Within ML-r²SCAN+rVV10, a (1 0 0)-oriented surface of cubic Na₃Sb (space group Fm3̄m) (from the bulk band edges) is found to have an ionization potential of 2.55 eV.

orthorhombic LaCuS₂ (space group Pnma) was studied in ML-r²SCAN+rVV10, where its estimated band gap equals 1.74 eV.

Within ML-r²SCAN+rVV10 with HSE06 band edges, a film of TiN(001) on LaInO₃(100) is found to have an electron barrier of 0.78 eV.

Within ML-r²SCAN+rVV10, trigonal HfSe₂(0001) on top of rock-salt TbTe(100) (remark: this method failed a lab check) is found to have a work of separation of 0.87 J/m².

Within ML-HSEsol, tetragonal Cs₂Tl₂PdSn₂Te₉ (space group P4/mbm) is found to have an estimated band gap of 0.95 eV.

Within ML-r²SCANh, BiTaO4 (space group P2/c) is found to have a static dielectric constant of 49.0.

Within ML-HSE06 hybrid DFT, a (1 2 0)-oriented surface of orthorhombic SrPuO₂(CO₃) (space group Pmn2₁) (from the bulk band edges) is found to have an ionization potential of 6.12 eV.

the NiSi₂(111)–ML SnS interface was studied in ML-r²SCAN+rVV10, where its unrelaxed work of separation equals 0.92 J/m².

Within ML-HSE06 hybrid DFT, monoclinic NaFeSnSe₃ (space group P2₁/m) is found to have an estimated band gap of 1.10 eV.

Within ML-r2SCAN meta-GGA, tetragonal TiCoCu₄Si (space group P4/mmm) is found to have an estimated band gap of 0.00 eV.

the junction between La₀.₅Y₀.₅Sc₀.₂₅In₀.₇₅O₃ and SrHfO₃ on a (001) KNbO₃ substrate was studied in an ML model of a dielectric-dependent hybrid+SOC (remark: this method failed a lab check), where its hole barrier from the first layer into the second equals 0.60 eV.

monoclinic Cu₂ZnSiTe₃S (space group Cm) was studied in ML-r²SCAN+rVV10, where its mean lattice thermal conductivity with one isotope of each element at 300 K by the Boltzmann equation in r2SCAN equals 6.3 W/(m K).

Zn2TeF2 (space group I4/mmm) (at 300 K) was studied in ML-r2SCAN meta-GGA, where its isotopically pure lattice thermal conductivity equals 2.62 W/(m K).

Within ML-r²SCAN+rVV10, rhombohedral C₄Ag₇MgNO₅ (space group R3m) (remark: without LO-TO splitting) is found to have a highest zone-center phonon of 1794 cm-1.

tetragonal KCa₁₂Cr₂MoO₂₄ (space group P4̄2m) was studied in ML-r2SCAN meta-GGA, where its bulk modulus equals 85 GPa.

Within ML-r²SCAN+U, the (010) surface of Lu7(PO4)6 (space group P-1) (from the bulk band edges) is found to have an ionization potential of 3.82 eV.

YBO3 (space group Pnma) was studied in ML-HSE06 with spin-orbit coupling where it matters, over all directions, where its electron effective mass equals 1.29 m_e.

amorphous Ta₀.₃₉Si₀.₂₉Zr₀.₁₈Sn₀.₁₄O₂.₁₉₅ was studied in ML-r2SCAN meta-GGA (remark: a learned potential made the glass), where its static dielectric constant equals 12.3.

Within ML-r²SCAN+rVV10, a film of Be(0001) on RuSi(110) (remark: this method failed a lab check) is found to have a work of separation of 3.13 J/m².

The neutral nitrogen vacancy in cubic Y₄Fe₂N (space group Fd3̄m) (N-rich) was studied in ML-r2SCAN meta-GGA, where its formation energy equals 3.77 eV.

Within ML-r2SCAN meta-GGA, Ti9Be15Ga5Co7Ni9 (space group Pm) is found to have a shear modulus of 102 GPa.

monoclinic Lu₁₂Ta₃MnO₂₈ (space group C2) was studied in ML-r2SCAN meta-GGA, where its formation energy equals -3.56 eV/atom.

Within ML-HSE06 hybrid DFT, the (40-1) surface of Sr2Mg(GaO3)2 (space group C2/m) (from the bulk band edges) is found to have an ionization potential of 6.28 eV.

orthorhombic Mg₂La₄Sn₅O₁₈ (space group Cccm) was studied in ML-r2SCAN meta-GGA, where its formation energy equals -2.67 eV/atom.

Within ML-r2SCAN meta-GGA, a (1 1 1̄)-oriented surface of monoclinic Ba₂SrIrO₆ (space group C2/m) is found to have a surface energy of 0.97 J/m2.

orthorhombic LuTi (space group Cmcm) was studied in ML-r2SCAN meta-GGA, where its formation energy equals 0.11 eV/atom.

Within ML-r²SCAN with HSE06 band edges, interstitial H in Cu2ScGaO4 (space group P-3m1) (in the growth that favours it most) (remark: further charges may be stable) is found to have a formation energy with Fermi level in mid gap of 1.62 eV.

Within ML-r2SCAN meta-GGA, amorphous Sc₀.₄Al₀.₃₂Si₀.₂₈O₁.₆₄ (remark: a learned potential made the glass) is found to have an estimated gap with tail states of 4.23 eV.

Within ML-r2SCAN meta-GGA, TaMn2Pd (space group P1) is found to have an estimated band gap of 0.00 eV.

Within ML-r²SCAN with HSE06 band edges, the Ti₃Ir/ZnSe(001) contact (remark: this method failed a lab check) is found to have an electron barrier of 1.05 eV.

Within ML-r²SCAN+rVV10, the PtTe–ML PtSe₂ interface is found to have a unrelaxed work of separation of 0.35 J/m².

Cd2NiO4 (space group Cmce) was studied in ML-r2SCAN meta-GGA, where its shear modulus equals 52 GPa.